Output of a DFT surrogate for possibly hypothetical materials (not calculations).

[ML-r2SCAN] Pt3Au (P4/nmm): formation energy = 0.02 eV/atom
[ML-r²SCAN+rVV10] Ba3Te4Pb2Se6 (P42/mnm): estimated band gap = 0.73 eV
[ML-HSE06 + spin-orbit coupling] InAs0.0625P0.9375/AlAs0.375Sb0.625 on In0.375Ga0.625As(001) (remark: this method failed a lab check): hole barrier from the first layer into the second = -0.58 eV
[ML-HSE06] V2O5 (P2_1/m, monoclinic), S(O) (remark: further charges may be stable): transition level above valence band (+1/0) = 2.28 eV
[ML-r2SCAN] TaTiAlGa16Cu (I4mm): formation energy = -0.05 eV/atom
[ML-r2SCAN] BaAuGa2Ge(3 1 2) surface (I4mm, tetragonal): work function = 3.34 eV
[ML-r2SCAN] amorphous Ge51Hf49 oxynitride with 12% N (remark: a learned potential made the glass): static dielectric constant = 13.5
[ML-HSE06 on a learned potential's paths] Bi2SeO2 (Immm), Bi migration by the interstitial mechanism, charge: 3, path: the easiest: migration barrier = 0.57 eV
[ML-r²SCAN+rVV10 with HSE06 band edges] Li2SrGeS4 (I-42m), S on Sr's site (remark: further charges may be stable): transition level above valence band (0/-1) = 1.77 eV
[ML-r²SCAN, quasi-harmonic to first order] AlAsO4 (P2_1/c, monoclinic): mean linear thermal expansion at 300 K by r2SCAN = 5.7 10⁻⁶/K
[an ML model of a dielectric-dependent hybrid + spin-orbit coupling] Sr0.5Pb0.5Ti0.75Ge0.25O3/strontium titanate heterostructure, pseudomorphic on SrTiO3(001) (remark: this method failed a lab check): electron barrier from the first layer into the second = -0.01 eV
[ML-r²SCAN+rVV10] BaSb2Se4 (P2_1/c, monoclinic), temperature: 300: mean lattice thermal conductivity with one isotope of each element at 300 K by the Boltzmann equation in r2SCAN = 0.60 W/(m K)
[ML-r²SCAN+rVV10] AlYS3 (Pnma, orthorhombic): formation energy = -1.84 eV/atom
[ML-r2SCAN] YSc2Al2(1 1 0) surface (P4/mbm, tetragonal): surface energy = 1.41 J/m2
[ML-r²SCAN+D3] Ga24Te67S9 glass (remark: a learned potential made the glass): formation energy = -0.17 eV/atom
[ML-HSE06] BaAg4Se3(1 0 0) surface (P4/mmm, tetragonal), from the bulk band edges: ionization potential = 5.29 eV